Estimates, from a fitted model

For each compound: ML-estimated heat conductivity [W/m·K]; ML-estimated Debye temperature [K]
Ca4ErHo3O10 1.64 434
LiInFeSe3 1.67 207
SrHg2As2 1.40 186
CrGeSe3 (R-3, No. 148) 2.77 234
BaGeBi2O6 1.25 275
ZnSnP1.1As0.9 3.55 315
CsPt2I5 0.71 100
ZnO0.96S0.04 19.2 422
CsTa2Cr2In5O16 2.24 415
ZnCdSi2Sb4 4.40 248
CsLi5Te3 1.60 217
NaTaTeO6 4.22 397
MgLa4Tl6Hg9S19 0.404 163
Mn5Si 7.9 463
O0.06S0.94 1.66 184
LaNbS0.96Se0.04O6 1.92 357
LaRuS2O 1.99 289
LiBiPd (F-43m, No. 216) 28.2 178
Ti2RuO6 5.7 626
RbLaS1.61Se0.39 1.77 236
NaH4BrO2 1.64 266
Cu3NbS1.1Se2.9 2.63 255
Cu3NbS3.3Se0.7 2.88 285
Ni(MoSe2)2 1.99 256
Al2GeO5 8.5 723
K3VTe4 0.75 126
Gd2.97Pb0.03Fe5O12 (Ia-3d, No. 230) 4.72 496
CdSiN2 14.3 556
RbIn2N3 7.1 306
HfZrP 17.9 335
Na2WN3.93Br2.07 1.47 190
Cd2Si 7.4 273